Learned estimates of DFT results for known or invented materials (not first-principles results):

## SrNaGaF₆ (strontium sodium gallium fluoride) (P-31c, trigonal)
ML-DFT-r2SCAN results
mean electron mass: 0.59 m_e

## HgNi6O7 (P-3m1)
ML-r²SCAN+U results
mean electron mass: 0.37 m_e

## Y₃CuO₆ (yttrium copper oxide) (P-1, triclinic)
ML-DFT-r2SCAN results
mean electron mass: 2.20 m_e

## Y2CdTe4 (Fd-3m)
ML-r²SCAN, without spin-orbit coupling, over all directions results
mean electron mass: 0.176 m_e